Estimates, from a fitted model

For each compound: ML-estimated Debye temperature [K]; ML-estimated melting temperature [kelvins]; ML-estimated modulus of elasticity [GPa]; ML-estimated heat of formation [eV/atom]; ML-estimated volume per atom [Å³]
As$_{12}$Os$_{4}$Sc 360 1614 199 -0.37 17.73
InMgPt$_{2}$ 250 1762 138 -0.72 16.34
Ta2CoGa8 310 1200 165 -0.26 15.87
LaSi12Ru4 [Im-3] 550 1777 246 -0.48 14.95
MgRh$_{5}$ [Cmmm] 420 1809 262 -0.13 14.38
HfInCu$_{1.92}$Ni$_{0.08}$ 280 1450 143 -0.28 15.99
Sr2Sc2CdS6 300 1618 84 -2.02 22.5
ZnInGe 210 526 51 -0.01 20.7
ZnSn4 200 469 58 -0.03 25.7
As$_{3}$Co$_{3}$SbSr$_{2}$Zn 260 1383 92 -0.61 19.92
BiRbTe$_{2}$ 160 1025 38.9 -0.61 38.0
CeMo$_{13}$ 370 2407 237 0.02 16.34
Be$_{3}$LaP$_{3}$ 510 1815 144 -0.82 15.98
Al1.1Co0.9 600 1620 252 -0.50 12.66
Co$_{2}$Sr 240 1192 67 0.11 18.01
Co$_{2}$CuPd 350 1423 169 -0.01 12.36